At the ML-DD-RSH-CAM level, a substitutional Mg impurity at the B site in CsNbB2O6 [Pmn21] (remark: further charges may be stable) shows a transition level above valence band (+1/0) of 2.45 eV.
At the ML-HSE06 level, amorphous As16Ge23Te61 (remark: a learned potential made the glass) shows an estimated gap without tail states of 1.31 eV.
According to ML-PBEsol, GdNiZn4 [P-1] has a phonon-limited resistivity at 300 K of 41.5 μΩ cm.
According to ML-HSE06 + spin-orbit coupling, an In0.6875Al0.125Ga0.1875As0.1875P0.8125/InP heterostructure, coherently strained to (001)-oriented InP (remark: this method failed a lab check) has a hole barrier from the first layer into the second of 0.11 eV.
At the ML-r2SCAN level, a neutral Ir vacancy in Ho5Ti3ZnIr7 [Pmmm] (Ir-rich) shows a formation energy of 1.91 eV.
At the ML-r2SCAN level, ScGaP2O7F2 [Cmc21] shows an electronic permittivity of 2.72.
At the ML model of a dielectric-dependent hybrid + spin-orbit coupling level, an AgNbO3/CaTiO3 heterostructure, coherently strained to (001)-oriented SrZr0.25Ti0.75O3 (remark: this method failed a lab check) shows a hole barrier from the first layer into the second of 0.78 eV.
At the ML-r2SCAN level, Li2BaZrS4 [C2] shows an estimated band gap of 1.59 eV.
According to ML-r2SCAN+rVV10, ordered Sn0.9375Si0.0625S2 [R-3m] has a hole mass of 1.46 m_e.
According to ML-r2SCAN+rVV10, P63mc AlN(11-20) on R-3m KNdS2(0001), fit 4 (remark: this method failed a lab check) has a work of separation of 0.22 J/m².
According to ML-r2SCAN with HSE06 band edges, C on N's site in YN [Fm-3m] (remark: further charges may be stable) has a transition level above valence band (0/-1) of 0.71 eV.
According to ML-r2SCAN+rVV10 with HSE06 band edges, Fm-3m LiCl(100) on P4/nmm ThOTe(001) has a valence offset (film less substrate) of -2.51 eV.
At the ML-r2SCAN+rVV10 with HSE06 band edges level, monolayer MoTe2 on Pd(100) (remark: this method failed a lab check) shows an electron barrier of 0.86 eV.
At the ML model of the study of adsorption in HSE06+D4 (starting from r2SCAN's structures) level, a (100) slab of SrBiFeO4 [P21/m] shows an adsorption energy of H2O by HSE06+D4 of -0.73 eV.
At the ML-HSE06 + spin-orbit coupling level, an Al0.1875Ga0.8125Sb/AlAs0.8125P0.1875 heterostructure, coherently strained to (001)-oriented InAs (remark: this method failed a lab check) shows an electron barrier from the first layer into the second of -0.44 eV.
According to ML-r2SCAN, CaGa4Sn [P-1] has an estimated band gap of 0.00 eV.
At the ML-r2SCAN+rVV10 level, amorphous Nb0.61Hf0.39O2.305 (remark: a learned potential made the glass) shows a Young's modulus of 91 GPa.
At the ML-r2SCAN level, Sr2GdMn2GaO7 [I4mm] (remark: without LO-TO splitting) shows a highest zone-center phonon of 686 cm⁻¹.
At the ML-r2SCAN level, Zn2ScVO6 [Ibca] shows a shear modulus of 60 GPa.
At the ML-r2SCAN+rVV10 level, La6Y4Te5Se10 [C2/c] shows a bulk modulus of 52 GPa.
At the ML-HSE06 level, Ba3P2F4 [C222] shows an electronic permittivity of 4.42.
According to ML-r2SCAN+rVV10, MoB (001) on NbB2 (0001) (remark: this method failed a lab check) has a work of separation of 5.60 J/m².
At the ML-HSE06 level, Ba2SiSe3S [P21/m] shows an electronic permittivity of 4.92.
According to ML-r2SCAN+rVV10, CaAg (010) on K3Sb (0001) (remark: this method failed a lab check) has a work of separation of 0.41 J/m².
At the ML-r2SCAN+rVV10 level, MgCdZnAsP [P3m1] shows a shear modulus of 30.2 GPa.
According to ML-r2SCAN with HSE06's shift, amorphous Al68Y20Cu12 oxide (remark: a learned potential made the glass; this method failed a lab check) has an estimated Tauc gap of 4.58 eV.
At the ML-HSE06 level, Hf3SnO8 [P1] shows an estimated band gap of 5.34 eV.
At the ML-r2SCAN with HSE06's shift level, amorphous Al0.34Hf0.27Ta0.26Si0.13O1.96 (remark: a learned potential made the glass; this method failed a lab check) shows an estimated Tauc gap of 5.07 eV.
At the ML-r2SCAN+rVV10 level, amorphous Si82H8C10 at 2.114 g/cm³ (remark: a learned potential made the glass) shows a formation energy of 0.29 eV/atom.
At the ML-r2SCAN+U level, TiSbCO5 [Cmce] shows an electron effective mass of 4.0 electron masses.
At the ML-r2SCAN level, ErO(OH) [P21/m] (remark: without LO-TO splitting) shows a highest zone-center phonon of 3773 cm⁻¹.
According to ML-r2SCAN, a neutral O vacancy in Na2NHSO3 [Pccn] (O-rich) has a formation energy of 2.96 eV.